Learned estimates of DFT results for possibly hypothetical materials (not calculations):

monoclinic copper gold fluoride (Cu$_{3}$AuF$_{7}$) (space group Cm, no. 8) / ML-DFT-HSE06 / estimated electronic band gap 2.4 eV
orthorhombic zinc silicide (Zn$_{2}$Si) (space group Cmcm, no. 63) / ML-DFT-HSE06 / estimated electronic band gap 0.0 eV